Output of a DFT surrogate for possibly hypothetical materials.

ML-r2SCAN run on Al7Co2Sc2Y in Pm finished: resistivity times mean free path = 21.3 ×10⁻¹⁶ Ω m²
ML-r2SCAN+rVV10 shifted to the HSE06 gap run on Cs8HBr3Cl4 in R-3m finished: onset of direct absorption at 10 per μm = 5.16 eV
ML-HSE06 + SOC run on interface of GaAs with In0.3125Al0.6875As0.6875P0.3125 on GaAs(001) finished: predicted second layer's gap = 1.88 eV
ML-r2SCAN run on SnTiO3 in P4mm finished: zero point energy = 59.6 meV/atom